Machine-learning estimates, not calculations

When Se migration by the interstitial mechanism in La2O3 [P-3m1] (hexagonal, charge 0) is calculated with ML-predicted r2SCAN, the rate-limiting migration barrier is 0.87 eV.
We ran ML-HSE06 on a nearest-neighbor pair of Y at a C site and Mg on the Si site in 4H-SiC and found that its pair binding energy (Mg_Si(-2) + Y_C(+1) → Mg_Si–Y_C(-1)) is 2.31 eV.